Rough figures, taken from calculations and perturbed at random

approximate HSE06 predicts that Lu on Hf's site next to Sn on Hf's site in baddeleyite-type HfO2 has a binding energy associated with Lu_Hf(0) + Sn_Hf(0) → Lu_Hf–Sn_Hf(0) of 0.24 eV.
approximate HSE06 predicts that the F_O-Zr_Al complex in alpha-Al2O3 in R-3c has a binding energy (positive if they attract) (F_O(+1) + Zr_Al(0) → F_O–Zr_Al(+1)) of -0.18 eV.
approximate HSE06 predicts that a nearest-neighbor pair of an O_i interstitial and an O interstitial in monoclinic ZrO2 (remark: O_i–O_i(0) is lower with its parts further apart) has a ε(0/-2) referenced to the valence band edge of 2.72 eV.